Output of a DFT surrogate for known or invented materials (not simulated directly)

Calculations on a-(GeO2)0.78(P2O5)0.11(Al2O3)0.11 with ML-r2SCAN+rVV10 (remark: a learned potential made the glass) yield a formation energy E_f of -2.08 eV atom⁻¹.
With ML-r2SCAN+rVV10 with HSE06 band edges, we obtain for C2/m Ga2O3(100) on C2/m GaTe(20-1) a valence band discontinuity ΔEv (positive if higher in the film) of -2.89 eV.
Calculations on GaRh4Ti (F-43m) with ML-PBEsol+SOC yield a resistivity ρ at 300 K of 47 μΩ·cm.
With ML-r2SCAN meta-GGA, we obtain for Ag2HgSiTe4 (010) (Pc) (from the bulk band edges) an ionization energy of 5.14 eV.
With ML-r2SCAN meta-GGA, we obtain for the (100) surface of ScMg11Cd (C2/m) a work function φ of 3.68 eV.
With ML-r2SCAN with HSE06 band edges, we obtain for the K vacancy in K2TeO4 (I4/mmm) (growth conditions giving the lowest defect formation energy) (remark: further charges may be stable) a defect formation energy at mid-gap of 1.56 eV.
Calculations on CdSiAsP (001) (I2_12_12_1) (from the bulk band edges) with ML-r2SCAN meta-GGA yield an ionization energy of 5.54 eV.
With ML-G0W0 with spin-orbit coupling, we obtain for KLi2VS4 (P21) a predicted Eg of 3.19 eV.
Calculations on a-As20Te43Se17S20 with ML-r2SCAN with HSE06's shift (remark: a learned potential made the glass; this method failed a lab check) yield a predicted Tauc gap energy ET of 0.84 eV.
Calculations on C6H8Br4N4Sn (C2/c) with ML-r2SCAN+rVV10 yield an effective hole mass of 4.6 m_e.
Calculations on the GaAs/AlGaAs (Al fraction 0.0625) heterojunction, coherently strained to (001)-oriented Al0.25Ga0.75As with ML-HSE06+SOC (remark: this method failed a lab check) yield a conduction band discontinuity ΔEc (positive if higher in the second layer) of 0.03 eV.
With ML-r2SCAN with HSE06 band edges, we obtain for the Hf2Si/Ge(111) interface (remark: this method failed a lab check) a Schottky barrier to the conduction band of 0.55 eV.
Calculations on Ca3La3V6Mo2Pt6 (P63mc) with ML-r2SCAN meta-GGA yield a ΔHf of -0.56 eV atom⁻¹.
With ML-r2SCAN meta-GGA, we obtain for ZrMnPt2 (100) (I-4m2) a surface energy per unit area of 1.82 J/m^2.
With ML-r2SCAN+U, we obtain for Ba2Sr2V4O11 (P-1) a compression modulus of 120 GPa.
Calculations on K6Cd2O5 (Cm) with ML-r2SCAN+rVV10 yield an effective hole mass of 11.1 m_e.
Calculations on ML SnO supported on VN(100) with ML-r2SCAN+rVV10 yield an energy per unit area to separate the interface into unrelaxed slabs of 0.56 J/m^2.
Calculations on Fe(SbO3)3 (P6_3) with ML-r2SCAN meta-GGA yield an ε∞ of 4.17.
With ML-r2SCAN+rVV10, we obtain for Hg3Mo8Se16 (R3m) a shear modulus of 25.3 GPa.
With ML-r2SCAN+rVV10, we obtain for CsYbCl3 (Pm-3m) an average electron effective mass of 0.37 m_e.
With ML-r2SCAN+rVV10 with HSE06 band edges, we obtain for ML SnS2 supported on Zr(0001) (remark: this method failed a lab check) a Schottky barrier to the conduction band of 1.10 eV.
With ML-HSE06 hybrid DFT, we obtain for Li substituting for S in PtGa2SiS6 (R-3m) (remark: further charges may be stable) an ε(-/0) − Ev of 0.90 eV.
With ML-HSE06+SOC, we obtain for the ZnSe/Hg0.1875Cd0.125Mg0.6875Se heterojunction, coherently strained to (001)-oriented Zn0.375Cd0.625Se (remark: this method failed a lab check) a conduction band discontinuity ΔEc (positive if higher in the second layer) of -0.22 eV.
With ML-r2SCAN meta-GGA, we obtain for Ca17MgNi2Au6 (Cmmm) a predicted Eg of 0.00 eV.